Within ML-r²SCAN+rVV10, Y6P2Te3S [C2/m] is found to have a states at the Fermi level of 0.349 per eV per atom.

BaSiBi2 [Cmcm, no. 63] was studied in ML-r²SCAN+rVV10, where its states at the Fermi level equals 0.365 per eV per atom.

Hf2TiC3 [P-3m1, no. 164] was studied in ML-DFT (r2SCAN), where its states at the Fermi level equals 0.127 per eV per atom.

Within ML-DFT (r2SCAN), LaSc3Al4P2Rh [Pmm2, no. 25] is found to have a states at the Fermi level of 0.414 per eV per atom.